Ag3FeCl6 (P21/c)
functional: ML-r2SCAN meta-GGA
maximum local magnetic moment: 4.0 μ_B

MnSnGe9Mo8O38 (I-42m)
functional: ML-r2SCAN+U
maximum local magnetic moment: 4.1 μ_B

Cu5SbS4 (P-1)
functional: ML-r2SCAN+U
maximum local magnetic moment: 0.376 μ_B

SrYV5FeO16 (C2)
functional: ML-r2SCAN+U
maximum local magnetic moment: 3.46 μ_B

MgCoSn (P4/nmm)
functional: ML-r2SCAN+rVV10
maximum local magnetic moment: 1.26 μ_B

FeNiSn (C2/m)
functional: ML-r2SCAN meta-GGA
maximum local magnetic moment: 2.86 μ_B

Cu3Cr4VTe8 (P-42m)
functional: ML-r2SCAN+rVV10
maximum local magnetic moment: 3.42 μ_B

VS (P2/m)
functional: ML-r2SCAN+D4
maximum local magnetic moment: 2.14 μ_B

SrYMgFeO6 (Pc)
functional: ML-r2SCAN+U
maximum local magnetic moment: 2.61 μ_B

Fe2Al3Ti5N10 (P3m1)
functional: ML-r2SCAN meta-GGA
maximum local magnetic moment: 3.05 μ_B

Cs3Ni4Ge4 (Cmmm)
functional: ML-r2SCAN meta-GGA
maximum local magnetic moment: 0.228 μ_B

Sr8PdCu (P4/m)
functional: ML-r2SCAN+rVV10
maximum local magnetic moment: 0.053 μ_B